Machine-learning estimates, not calculations

Al2O3 in R-3c, Ta migration by the interstitial mechanism, corundum, charge +1
functional: ML-predicted DFT-r2SCAN
migration barrier: 2.8 eV

HfZrO4 in Pc, No. 7, pair made of an interstitial Be atom and Zr-site B (Be_i–B_Zr), modeled as an ordered alloy
functional: surrogate DFT-HSE06
binding energy (positive if they attract) (B_Zr(-1) + Be_i(+2) → B_Zr–Be_i(+1)): 1.93 eV

4H-SiC, pair made of an interstitial Li atom and Si-site Al (Li_i–Al_Si)
functional: ML-DFT-HSE06
binding energy (positive if they attract) (Al_Si(-1) + Li_i(+1) → Al_Si–Li_i(0)): 0.76 eV

beta-Ga2O3 in C2/m, Ti on Ga's site next to interstitial Fe
functional: ML-DFT-HSE06
remark: shallow levels aren't counted
transition level above valence band (+2/+1): 2.92 eV